Estimates, from a fitted model

# ML-estimated lattice constant c [ångströms]
tetragonal Ba$_2$BeGe$_2$O$_7$ [P-42$_1$m], 5.79
Eu0.9Ba0.1Zn2As2 [P-3m1], 8.35
trigonal K$_3$LaAs$_2$O$_8$ [P-3m1], 10.24
hexagonal TaAsRu [P-62m], 3.986
LiS2O [I4/mmm], 7.46
tetragonal GeSN [P4/nmm], 7.79
trigonal Te$_{0.21}$Se$_{0.79}$ [P3$_2$21], 6.21
Ca2BaMgPt2O8 [P-3], 7.96
hexagonal Ta$_3$RhSe$_6$ [P6$_3$22], 12.31
Y0.75N0.25Br3 [R-3], 15.08
tetragonal LaFe$_2$ClO$_4$ [P4/mmm], 8.87
tetragonal Nb$_3$Ge$_4$ [I4/mmm], 9.07
RhSe6Br3 [R-3c], 12.18
tetragonal Al$_3$Ba$_5$F$_{19}$ [I4cm], 8.12
rhombohedral C$_2$Os$_3$Ge$_2$ [R3m], 13.01
rhombohedral Fe$_7$Cr$_6$ [R-3m], 11.09
hexagonal Nd$_{0.9}$Y$_{0.1}$ [P6$_3$/mmc], 12.67
Mn1.9V0.1Fe3Si3 [P63/mcm], 5.67
rhombohedral Ho$_{0.4}$La$_{0.6}$ [R-3m], 26.92
hexagonal DyLiGe [P-62m], 4.486
V6H15P2OF3 [P-3], 6.46
hexagonal MnTlV$_3$O$_9$ [P-6c2], 7.53
LaNb2Ag0.9Na0.1O7 [I41/acd], 19.38
Cs2CeI6 [P-3m1], 9.77